Estimates for ideal, clean interfaces

Crystal; Theory; Remark; Work per unit area to separate the interface into two free surfaces [J m-2]
CdS(10-10) [P63mc]/RbLuSe2(11-20) [R-3m] interface; ML-r²SCAN+rVV10; -; 0.7
KLaO2(0001) [R-3m]/Th3N4(0001) [R-3m] interface; ML-r²SCAN+rVV10; -; 0.3
CdSe(110) [F-43m]/LaInO3(001) [Pnma] interface; ML-r²SCAN+rVV10; -; 1.2
TaB2(0001) [P6/mmm]/Ca4P2O(001) [I4/mmm] interface; ML-r²SCAN+rVV10; this method failed a lab check: work of separation; 1.4